Machine-learning estimates, not calculations

With ML-HSE06, we obtain for a Na-on-Hf substitution complexed with a Na-on-Hf substitution in monoclinic HfO<sub>2</sub> a binding energy (positive if they attract) (Na_Hf(0) + Na_Hf(0) → Na_Hf–Na_Hf(0)) of 1.2 eV.

Calculations on migration of the N<sub>Si</sub>–V<sub>Si</sub> pair in 4H-CSi (P6<sub>3</sub>mc, hexagonal) (charge state 0) with ML-predicted r2SCAN yield a migration barrier of 6.6 eV.